Surrogate-model predictions

SiC (space group P63mc), Lu interstitial in charge state +1, 4H | estimated r2SCAN | migration enthalpy: 2.28 eV